Estimated by a model fitted to DFT

With ML-estimated HSE06, we obtain for In on Ca's site next to La on Ca's site in CaF2 in Fm-3m (remark: shallow levels aren't counted) a thermodynamic charge transition level (0/-1) from the valence band of 9.27 eV.
Calculations on a complex of O substituting for S and an Y_Zn substitution in zinc-blende ZnS in F-43m with estimated HSE06 yield a binding energy with the Fermi level at the valence band's top of 0.55 eV.
With ML-predicted HSE06, we obtain for the nearest-neighbour pair of a single As atom replacing O and Sb occupying one Mg site in rock-salt MgO a neutral binding energy of 3.93 eV.
With ML-predicted HSE06, we obtain for a vacancy on the Al sublattice paired with Sr occupying one Al site at nearest-neighbour distance in zinc-blende AlAs (remark: shallow levels aren't counted) a (+1/0) level measured from the valence band maximum of 0.42 eV.
Calculations on Be on Hf's site next to a vacancy of O in polar orthorhombic HfO2 in Pca21 with ML-estimated HSE06 yield a binding energy for Be_Hf(-2) + v_O(-2) → Be_Hf–v_O(-4) of -0.27 eV.
Calculations on a complex of the Sn_Cd substitutional defect and substitutional Cl on the Te site at nearest-neighbour separation in zinc-blende CdTe in F-43m with ML-estimated HSE06 yield a binding energy evaluated at mid-gap of 0.32 eV.
With ML-estimated HSE06, we obtain for a fluorine interstitial paired with interstitial sodium in wurtzite GaN (remark: shallow levels aren't counted) a transition level below conduction band (+2/+1) of 2.91 eV.
Calculations on Fe on La's site next to Ga on La's site in hexagonal La2O3 with estimated HSE06 yield a binding energy with pair and constituents neutral of 0.19 eV.
Calculations on interstitial Be paired with an O_i interstitial in silicon with ML-predicted HSE06 yield a binding energy (attraction positive) for Be_i(+2) + O_i(0) → Be_i–O_i(+2) of 0.57 eV.
With ML-HSE06, we obtain for the nearest-neighbour configuration of one Cl atom in place of a host O atom and Mg on the Al sublattice in θ-Al2O3 a binding energy of the pair in charge state +1 of 0.64 eV.
Calculations on a single N atom replacing O adjacent to substitutional Te on the O site in rutile TiO2 with ML-HSE06 (remark: shallow levels aren't counted) yield a CBM-referenced depth of ε(+4/+1) of 1.78 eV.
Calculations on the nearest-neighbour configuration of the N vacancy and Ga on the B sublattice in cubic BN with ML-HSE06 (remark: shallow levels aren't counted) yield a +2/+1 thermodynamic level (from VBM) of 0.42 eV.